Estimates for ideal, clean interfaces

Compound; Theory; Remark; Work of separation (WoS) [J m-2]
Ag(001) on NaCl(001); estimated r²SCAN+rVV10; this method failed a lab check: a work of adhesion's change between two substrates; 0.39